## CuLa3GeS7 in #173, Sb replacing Ge
ML-HSE06 hybrid DFT results
remark: further charges may be stable
(+1/0) donor level above the valence band: 1.66 eV

## orthorhombic Cu2BaSe2, Gd replacing Ba
ML-HSE06 hybrid DFT results
remark: further charges may be stable; 4f levels left out
(+1/0) donor level above the valence band: 1.63 eV

## TaMgLaSrO6 in #216, Ta vacancy
ML-r2SCAN with HSE06 band edges results
remark: further charges may be stable
(+1/0) donor level above the valence band: 1.20 eV

## MgSnN2 in I-42d, Sb on Sn's site
ML-HSE06 hybrid DFT results
remark: further charges may be stable
(+1/0) donor level above the valence band: 2.15 eV